Estimates, from a fitted model

# ML-estimated shear modulus [GPa]
Ta4NiC3, 149
intermetallic CaLa$_6$AlNi$_9$, 23.9
V2Ga19.392Sn0.808, 31.9
Mg$_{0.4}$Zn$_{1.6}$Si$_{0.49}$Sn$_{0.5}$Sb$_{0.01}$, 38.7
intermetallic SrBe$_2$Mo, 38.1
lanthanum ruthenium cobalt antimonide La$_{0.743}$Ru$_{3.65}$Co$_{0.35}$Sb$_{12}$, 54
Mg$_{10}$SiNi$_4$O$_{16}$, 101
Sm2Fe2Cu2O7, 51
intermetallic Ta$_{0.09}$Fe$_{0.91}$, 85
aluminum arsenide Al$_6$As, 36.2
intermetallic V$_2$AuSn, 51
Cu$_2$Ga$_{0.13}$Ge$_{0.87}$S$_3$, 29.7
Na$_3$Lu$_{2.94}$Bi$_{0.06}$B$_4$O$_{12}$, 39.2
TiTa, 31.5
intermetallic Cu$_2$Sn, 39.6
titanium lead tungsten sulfide Ti$_2$Pb$_3$WS$_9$, 22.9
SrNbAu (space group P63/mmc), 29.9
magnesium nickel oxide Mg$_{0.12}$Ni$_{0.88}$O, 93
Ti$_{2.85}$Ca$_{0.15}$FeCN, 113
CoNiO, 54
Mn2.43Fe0.47Sr0.12Al1.93Ga0.05Si3O12, 96
EuBr2, 12.5
lithium calcium fluoride LiCaF$_3$, 44.1
MnSi$_2$Tm, 73